| Formula | Functional | Remark | Hole barrier from the first layer into the second [eV] |
|---|---|---|---|
| In0.125Al0.875As0.4375P0.5625/GaAs0.0625P0.9375 on AlAs0.875P0.125(001) | ML-HSE06 + SOC | this method failed a lab check | -0.44 |
| AlGaN (18.75% Al)/In₀.₀₆₂₅Al₀.₈₇₅Ga₀.₀₆₂₅N interface on a (0001) GaN substrate | ML-HSE06 + SOC | this method failed a lab check | 0.36 |
| Al₀.₅Ga₀.₅As₀.₃₁₂₅P₀.₆₈₇₅/Zn₀.₆₈₇₅Cd₀.₃₁₂₅S₀.₈₁₂₅Se₀.₁₈₇₅ interface on a (001) GaAs substrate | ML-HSE06 + SOC | this method failed a lab check | 0.87 |
| Zn₀.₈₇₅Mg₀.₁₂₅S₀.₂₅Te₀.₇₅/InGaAs (62.5% In) interface on a (001) InP substrate | ML-HSE06 + SOC | this method failed a lab check | -0.24 |
| Ge0.9375Sn0.0625/Si0.78125Ge0.21875 on Si(001) | ML-HSE06 + SOC | this method failed a lab check | 0.97 |
| SiGe (59.375% Ge)/SiGe (81.25% Ge) interface on a (001) AlAs₀.₆₈₇₅Sb₀.₃₁₂₅ substrate | ML-HSE06 + SOC | this method failed a lab check | -0.12 |
| AlGaAs (12.5% Al)/Al₀.₁₂₅Ga₀.₈₇₅As₀.₉₃₇₅Sb₀.₀₆₂₅ interface on a (001) GaAs substrate | ML-HSE06 + SOC | this method failed a lab check | -0.12 |
| InP/In0.125Al0.875As0.25Sb0.75 on InP(001) | ML-HSE06 + SOC | this method failed a lab check | -0.81 |
| GaAs/In₀.₁₈₇₅Ga₀.₈₁₂₅P₀.₈₁₂₅Sb₀.₁₈₇₅ interface on a (001) InP substrate | ML-HSE06 + SOC | this method failed a lab check | 0.06 |
| AlPSb (43.75% Sb)/GaAsP (37.5% P) interface on a (110) GaAs substrate | ML-HSE06 + SOC | this method failed a lab check | 0.11 |
| Si0.40625Ge0.59375/Si on Si0.25Ge0.75(001) | ML-HSE06 + SOC | this method failed a lab check | 0.29 |
| AlN/InAlN (37.5% In) interface on a (101̄0) GaN substrate | ML-HSE06 + SOC | this method failed a lab check | -0.58 |
| Si/GaAsP (50% P) interface on a (001) AlP substrate | ML-HSE06 + SOC | this method failed a lab check | -0.16 |
| Ge/CdMgS (25% Cd) interface on a (001) GaAs substrate | ML-HSE06 + SOC | this method failed a lab check | 2.49 |
| InGaAs (87.5% In)/In₀.₃₁₂₅Al₀.₆₈₇₅As₀.₈₇₅Sb₀.₁₂₅ interface on a (001) InP substrate | ML-HSE06 + SOC | this method failed a lab check | 0.26 |
| CdS0.375Se0.625/In0.875Ga0.125As0.9375P0.0625 on InP(001) | ML-HSE06 + SOC | this method failed a lab check | -0.97 |
| AlGaAs (68.75% Al)/In₀.₁₂₅Al₀.₁₂₅Ga₀.₇₅As interface on a (001) InAs substrate | ML-HSE06 + SOC | this method failed a lab check | -0.25 |
| InAsP (6.25% P)/InGaSb (31.25% In) interface on a (001) In₀.₇₅Al₀.₂₅As substrate | ML-HSE06 + SOC | this method failed a lab check | -0.81 |
| In0.125Al0.125Ga0.75As0.125P0.875/GaAs on Ge(110) | ML-HSE06 + SOC | this method failed a lab check | -0.40 |
| AlP/InAlAs (75% In) interface on a (001) GaSb substrate | ML-HSE06 + SOC | this method failed a lab check | -0.30 |
| In₀.₅Al₀.₃₁₂₅Ga₀.₁₈₇₅P/Hg₀.₅Zn₀.₅S₀.₆₈₇₅Se₀.₃₁₂₅ interface on a (001) GaAs₀.₅₆₂₅P₀.₄₃₇₅ substrate | ML-HSE06 + SOC | this method failed a lab check | 0.16 |
| Al0.0625Ga0.9375As0.1875Sb0.8125/GaSb on InP(001) | ML-HSE06 + SOC | this method failed a lab check | -0.18 |
| AlAs/Al0.5625Ga0.4375As0.9375P0.0625 on GaAs0.5P0.5(110) | ML-HSE06 + SOC | this method failed a lab check | -0.22 |
| InAlN (12.5% In)/Mg₀.₃₇₅Cd₀.₂₅Zn₀.₃₇₅O interface on a (0001) ZnO substrate | ML-HSE06 + SOC | this method failed a lab check | -0.17 |
| In₀.₂₅Ga₀.₇₅As₀.₀₆₂₅Sb₀.₉₃₇₅/InAlSb (37.5% In) interface on a (110) InAs substrate | ML-HSE06 + SOC | this method failed a lab check | 0.17 |
| InAs0.3125P0.6875/In0.4375Al0.1875Ga0.375As0.375P0.625 on InP0.875Sb0.125(001) | ML-HSE06 + SOC | this method failed a lab check | -0.12 |
| SiGe (43.75% Ge)/AlP interface on a (001) InP substrate | ML-HSE06 + SOC | this method failed a lab check | 0.93 |
| InGaP (50% In)/In₀.₀₆₂₅Al₀.₃₁₂₅Ga₀.₆₂₅As interface on a (001) In₀.₀₆₂₅Ga₀.₉₃₇₅P substrate | ML-HSE06 + SOC | this method failed a lab check | -0.37 |
| In₀.₇₅Ga₀.₂₅As₀.₄₃₇₅P₀.₅₆₂₅/ZnMgSe (43.75% Zn) interface on a (001) InP substrate | ML-HSE06 + SOC | this method failed a lab check | 1.11 |
| InGaAs (37.5% In)/CdMgS (87.5% Cd) interface on a (001) In₀.₆₂₅Ga₀.₃₇₅As substrate | ML-HSE06 + SOC | this method failed a lab check | 1.46 |
| AlSb/In₀.₂₅Al₀.₇₅As₀.₂₅Sb₀.₇₅ interface on a (110) GaSb substrate | ML-HSE06 + SOC | this method failed a lab check | 0.02 |
| ZnCdSe (56.25% Zn)/Cd₀.₁₂₅Mg₀.₈₇₅Se₀.₉₃₇₅Te₀.₀₆₂₅ interface on a (110) InP substrate | ML-HSE06 + SOC | this method failed a lab check | 0.42 |